Estimates, from a fitted model

ML-estimated forbidden gap [electron volts]
CeSbS₂O: 1.0
Gd₂.₁₂Ga₅.₈₈O₁₂: 4.8
GaSe₀.₃₉Te₀.₆₁: 1.6
Zn0.9Cu0.1Fe2O4: 1.9
Y₀.₀₁Sn₀.₉₉O₂: 3.9
AgAsS2O7: 3.9
As₀.₀₇InSb₀.₉₃: 0.16
LiPbAsS3: 1.9
Cu₅.₈₅Rb₀.₁₅SnWSe₈: 1.1
GeH₁₀C₅: 5.4
CdTb₂Te₄: 1.1
Be2CuO3: 2.6
Gd₂MgZrO₆ [P2₁/c]: 5.5
K14Ga4O13: 3.9
Br₆Sn₄O: 2.6
RbSn3P3: 1.4